Estimates, from a fitted model

ML-estimated direct gap [electron volts]
HfMgN2: 2.83
Cd0.3Zn0.7O: 2.43
Rb2ZnSn3S8: 3.08
Al0.87Ga0.13As (F-43m): 2.25
Cu0.92Ag0.08Br: 2.29
Ca3In2WN6: 3.10
Sr0.08Ca3.27Pr0.66Bi3: 0.58
BS1.88Se0.12: 3.02